Neural-network predictions for known or invented materials (not simulated directly).

Formula & Symmetry & System & Functional & Remark & Result \\
\hline
Zn4Se3S & R3m & point defect Be_Zn, at the chemical potential limit most favorable to the defect & ML-r2SCAN with HSE06 band edges & further charges may be stable & formation energy (E_F = E_g/2) 0.08 eV \\
olivine-type Mg2GeS4 & - & point defect C_Ge & an ML model of the study of a defect (r2SCAN, against HSE06's band edges) & further charges may be stable & energy of formation of the defect with the Fermi energy at the gap centre, in the growth limit that favours it 2.06 eV \\
NaAuSe & Cmcm & Na vacancy, in the growth that favours it most & ML-r2SCAN+rVV10 with HSE06 band edges & further charges may be stable & formation energy (E_F = E_g/2) 0.08 eV \\
CdSiAsP & Cc & B on Si's site, in the growth that favours it most & ML-r2SCAN with HSE06 band edges & further charges may be stable & formation energy (E_F = E_g/2) 1.27 eV \\